Estimates for ideal, clean interfaces

We ran estimated r2SCAN+rVV10 on Fm-3m ScS(100) on F-43m BeS(110) (remark: this method failed a lab check: work of separation) and found that its work of separation is 0.37 J m⁻².

We ran estimated r2SCAN+rVV10 on a film of potassium (110) on barium tungstate (001) (scheelite structure) (remark: this method failed a lab check: a work of adhesion's change between two substrates) and found that its work of separation is 0.46 J m⁻².

When Pnma Nb2C(201) on Fm-3m VH2(111) is calculated with estimated r2SCAN+rVV10, the work of separation is 3.5 J m⁻².

We ran estimated r2SCAN+rVV10 on hexagonal CaIn2P2 (0001) grown on α-SrBr2 (100) and found that its work of separation is 0.76 J m⁻².

We ran estimated r2SCAN+rVV10 on η′-Cu6Sn5 (110) grown on orthorhombic Ru2Si (001) and found that its work of separation is 3.03 J m⁻².

We ran estimated r2SCAN+rVV10 on cubic NiMnSb (100) grown on tantalum nitride (10-10) [P-62m] and found that its work of separation is 3.4 J m⁻².

When C15 ScNi2 (100) grown on cubic SrPd2 (100) is calculated with estimated r2SCAN+rVV10, the work of separation is 2.86 J m⁻².

When hcp osmium (0001) grown on rock-salt sodium iodide (100) is calculated with estimated r2SCAN+rVV10 (remark: this method failed a lab check: work of separation), the work of separation is 0.54 J m⁻².

We ran estimated r2SCAN+rVV10 on tetragonal silver indium sulfide (110) grown on tetragonal AlInP2 (112) [zincblende (110)] and found that its work of separation is 1.57 J m⁻².

We ran estimated r2SCAN+rVV10 on a film of tungsten (110) on ditungsten carbide (111) (ζ-Fe2N structure) (remark: this method has passed no lab check, and failed one on pairs that react) and found that its work of separation is 4.83 J m⁻².

We ran estimated r2SCAN+rVV10 on hexagonal scandium oxysulfide (0001) grown on trigonal neodymium oxysulfide (0001) and found that its work of separation is 0.85 J m⁻².

We ran estimated r2SCAN+rVV10 on orthorhombic Pd7Se4 (010) grown on orthorhombic Ba2ZnBi2 (110) (remark: this method failed a lab check: work of separation) and found that its work of separation is 1.56 J m⁻².

We ran estimated r2SCAN+rVV10 on tetragonal copper dialuminide (211) grown on rock-salt terbium nitride (100) (remark: this method failed a lab check: work of separation) and found that its work of separation is 1.81 J m⁻².

When MAX-phase Ti2AlN (10-10) grown on monoclinic zirconia (110) is calculated with estimated r2SCAN+rVV10 (remark: this method failed a lab check: work of separation), the work of separation is 1.16 J m⁻².

When rutile iridium oxide (110) grown on cubic MgAu (110) is calculated with estimated r2SCAN+rVV10, the work of separation is 2.93 J m⁻².

We ran estimated r2SCAN+rVV10 on Pmc21 AlGaN2(010) [wurtzite (10-10)] on I4/mmm Th2N2Te(103) and found that its work of separation is 1.28 J m⁻².

We ran estimated r2SCAN+rVV10 on tetragonal potassium tetrachloropalladate(II) (001) grown on β-CdUO4 (010) and found that its work of separation is 0.18 J m⁻².

We ran estimated r2SCAN+rVV10 on cubic V3Ge (111) grown on hcp osmium (0001) and found that its work of separation is 5.28 J m⁻².

We ran estimated r2SCAN+rVV10 on cubic ruthenium aluminide (100) grown on cubic cadmium selenide (100) (remark: this method failed a lab check: work of separation) and found that its work of separation is 2.78 J m⁻².

When a film of strontium (111) on magnesium oxide (110) (rock salt structure) is calculated with estimated r2SCAN+rVV10 (remark: this method failed a lab check: a work of adhesion's change between two substrates), the work of separation is 1.48 J m⁻².

We ran estimated r2SCAN+rVV10 on pyrite-type copper disulfide (100) grown on rock-salt lithium fluoride (100) (remark: this method failed a lab check: work of separation) and found that its work of separation is 0.26 J m⁻².

We ran estimated r2SCAN+rVV10 on orthorhombic SRO (010) grown on L12 NbRh3 (100) and found that its work of separation is 4.36 J m⁻².

We ran estimated r2SCAN+rVV10 on orthorhombic SrSn (010) grown on orthorhombic CaNb2O4 (010) (remark: this method failed a lab check: work of separation) and found that its work of separation is 0.82 J m⁻².

We ran estimated r2SCAN+rVV10 on fcc platinum (110) grown on tetragonal pentavanadium trisilicide (100) and found that its work of separation is 5.88 J m⁻².

When tetragonal trinickel phosphide (100) grown on cubic SrTl (100) is calculated with estimated r2SCAN+rVV10, the work of separation is 2.28 J m⁻².

When tetragonal MnIr (110) grown on cubic LaZn (100) is calculated with estimated r2SCAN+rVV10, the work of separation is 3.69 J m⁻².

We ran estimated r2SCAN+rVV10 on fcc platinum (111) grown on trigonal SrMg2Sb2 (0001) (remark: this method failed a lab check: work of separation) and found that its work of separation is 2.14 J m⁻².

When cementite-type Cr3C (001) grown on cubic Co2MnSi (111) is calculated with estimated r2SCAN+rVV10, the work of separation is 5.56 J m⁻².

When tetragonal Nb5Te4 (110) grown on perovskite gadolinium orthogallate (001) is calculated with estimated r2SCAN+rVV10 (remark: this method failed a lab check: work of separation), the work of separation is 0.97 J m⁻².

When tetragonal Nb5Se4 (100) grown on cubic rubidium hexachloroplatinate (110) is calculated with estimated r2SCAN+rVV10 (remark: this method failed a lab check: work of separation), the work of separation is 0.63 J m⁻².

We ran estimated r2SCAN+rVV10 on Fm-3m LaS(100) on Fm-3m CaO(100) (remark: this method failed a lab check: work of separation) and found that its work of separation is 0.6 J m⁻².

We ran estimated r2SCAN+rVV10 on hexagonal Nb3Se4 (10-10) grown on cubic aluminum arsenide (110) (remark: this method failed a lab check: work of separation) and found that its work of separation is 0.93 J m⁻².